According to ML-RPBE, the (101) surface of CaCu2As2 (space group I4/mmm) has an E<sub>ads</sub>(H) from RPBE of 0.06 eV. According to ML-RPBE, a tetragonal InLaMg<sub>2</sub>Sn(110) slab (space group I4mm, tetragonal) has an E<sub>ads</sub>(N) from RPBE of -0.44 eV. According to ML-RPBE, a cubic Cu<sub>2</sub>NSn(331) slab (space group F-43m, cubic) has an E<sub>ads</sub>(H) from RPBE of -0.37 eV. According to ML-RPBE, an orthorhombic NSiZr<sub>3</sub>(130) slab (space group Cmcm, orthorhombic) has a RPBE adsorption energy of CO of -2.27 eV.